Calculated results with some random noise added

Calculations on a complex of La substituting for Zr and Y substituting for Zr in HfZrO4 (space group Pc) (an ordered alloy) with approximate HSE06 (remark: the host may rearrange around La_Zr–Y_Zr(+2); the host may rearrange around La_Zr(+2)) yield a stabilization energy of the pair in La_Zr(+2) + Y_Zr(0) → La_Zr–Y_Zr(+2) of 1.27 eV.
Calculations on the C_N substitutional defect and Zn substituting for Al side by side in wurtzite AlN with approximate HSE06 yield a pair binding energy at total charge -2 of -0.71 eV.
With approximate HSE06, we obtain for the nearest-neighbour configuration of interstitial C and interstitial C in diamond cubic Si (space group Fd-3m) a transition level above valence band (0/-1) of 0.9 eV.
Calculations on the +1 state of Cu_i in MgO (rock-salt) with approximate r2SCAN yield a migration enthalpy (in all three dimensions) of 0.17 eV.
Calculations on the first-neighbour pair formed by interstitial H and O occupying one N site in β-Si3N4 with approximate HSE06 yield an association energy for O_N(+1) + H_i(+1) → O_N–H_i(+2) of -1.13 eV.
Calculations on the Al_C-Ge_C complex in diamond with approximate HSE06 yield a location of ε(+1/0) above the valence band edge of 2.71 eV.
With approximate HSE06, we obtain for the Ge_Si substitutional defect and an empty Si lattice site on neighbouring sites in 4H-SiC (space group P63mc) (remark: Ge_Si–v_Si can rearrange into a lower defect; v_Si(-4) may not be converged; v_Si can rearrange into a lower defect) a binding energy at E_F = the conduction band's bottom of -0.34 eV.
Calculations on a F_i interstitial beside Be substituting for Ga in wurtzite GaN (space group P63mc) with approximate HSE06 (remark: Be_Ga–F_i can rearrange into a lower defect; F_i can rearrange into a lower defect) yield a E_B (neutral) of 2.06 eV.
With approximate HSE06, we obtain for substitutional Si on the Ga site directly beside an empty Ga lattice site in zinc-blende GaAs a ε(0/-1) − E_V of 0.32 eV.
With approximate HSE06, we obtain for substitutional In on the Zn site immediately neighbouring the Mg-on-Zn substitution in wurtzite ZnO an energy released by the reaction In_Zn(+1) + Mg_Zn(0) → In_Zn–Mg_Zn(+1) of 0.35 eV.
With approximate HSE06, we obtain for the Mg_Ga-Zn_Ga complex in β-Ga2O3 a complex binding energy for total charge 0 of 0.08 eV.
With approximate HSE06, we obtain for B on the Si sublattice directly beside a single Si vacancy in zinc-blende SiGe (an ordered alloy) (remark: B_Si–v_Si can rearrange into a lower defect; B_Si(-1) can rearrange into a lower defect) a reaction energy gain for B_Si(-1) + v_Si(0) → B_Si–v_Si(-1) of 0.52 eV.
Calculations on substitutional P on the Ge sublattice diffusing with a Ge vacancy [-2] in germanium (unpaired electrons: 1) with approximate r2SCAN (remark: At the lowest form or the saddle a carrier is only weakly bound, and spreads over much of the supercell) yield a long-range migration barrier (in all three dimensions) of 1.29 eV.
Calculations on B on Be's site next to Li on Be's site in wurtzite BeO with approximate HSE06 yield a ε(+1/0) measured down from the conduction band edge of 9.49 eV.
Calculations on Mg in place of one Al atom next to a vacant Al site in rhombohedral LaAlO3 with approximate HSE06 (remark: the host may rearrange around v_Al(-1)) yield a binding energy of the complex formed via Mg_Al(-1) + v_Al(-1) → Mg_Al–v_Al(-2) of 0.55 eV.
With approximate HSE06, we obtain for Hf on the In sublattice adjacent to F on the O sublattice in c-In2O3 a complex binding energy for total charge +2 of -0.42 eV.